Properties predicted by machine learning for materials that may not exist (not first-principles results).

ML-r²SCAN+rVV10 with HSE06 band edges run on TlNdTe₄ (space group P4/nbm, no. 125), V_{Te}, at the defect's most favorable μ limit (remark: further charges may be stable) finished: formation energy with Fermi level in mid gap = 0.88 eV
ML-DFT-r2SCAN run on BaLuHO₂ (space group Imma, no. 74) (remark: without LO-TO splitting) finished: highest zone-center phonon = 1204 cm-1
ML-RPBE run on Mg₂Ni₉O₁₃ (001) surface (space group C2/m, no. 12) finished: adsorption energy of H by RPBE = -1.48 eV
ML-DFT-HSE06 run on Y2SI4Cl (space group P21) finished: predicted band gap = 2.66 eV
ML-DFT-r2SCAN run on a-ZrO₂/Ru₃Bi interface (remark: a learned potential made the glass) finished: unrelaxed work of separation = 0.21 J/m²
ML-r²SCAN+rVV10 run on a-Al₁₂Ge₄₉Sb₄Te₃₅ (remark: a learned potential made the glass) finished: formation energy = -0.02 eV/atom
ML-r²SCAN+rVV10 run on lead diselenide (space group P3̄m1, no. 164), neutral V_{Se}, at the Se-rich extreme finished: formation energy = 0.63 eV
ML-DFT-r2SCAN run on Cu₄Zn₃Ga₂ (space group P4/mmm, no. 123) finished: shear modulus = 36.2 GPa
ML-HSE06 with spin–orbit coupling run on Al₀.₉₃₇₅Ga₀.₀₆₂₅As/ZnSe heterostructure on a (001) GaAs substrate (remark: this method failed a lab check) finished: electron barrier from the first layer into the second = -0.17 eV
ML-DFT-HSE06 run on Mg₂BrCl₃ (space group R3̄m, no. 166), Sc_{Mg} (remark: further charges may be stable) finished: transition level above valence band (+1/0) = 4.22 eV
ML-DFT-r2SCAN run on NiRh2Pt (space group P-3m1) finished: formation energy = 0.00 eV/atom
ML-r²SCAN+rVV10 run on Ga₂Al₂GeSb₂S (space group P2₁2₁2, no. 18) finished: formation energy = -0.30 eV/atom
ML-r²SCAN+rVV10 run on a-Ti₀.₄₃Al₀.₃Si₀.₂₇O₁.₈₅ (remark: a learned potential made the glass) finished: Young's modulus = 103 GPa
ML-DFT-r2SCAN run on Cs₂AgBiF₆ (space group Cm, no. 8) finished: electron effective mass = 1.15 m_e
ML-DFT-r2SCAN run on Ir (space group Fm-3m), dilute Pd solute finished: heat of solution from its element = 0.63 eV
ML-r²SCAN+rVV10 with HSE06 band edges run on BaAgSb (space group P6₃/mmc, no. 194), C_{Sb}, at the defect's most favorable μ limit (remark: further charges may be stable) finished: formation energy with Fermi level in mid gap = 3.54 eV